Machine-learning estimates, not calculations

{"formula": "monoclinic hafnium dioxide", "case": "defect pair of a W dopant on a Hf site and Cu in an interstitial position (W_Hf–Cu_i)", "xc": "ML-HSE06", "binding energy for W_Hf⁰ + Cu_i⁻ → (W_Hf–Cu_i)⁻ (energy released on pairing) [eV]": 0.8}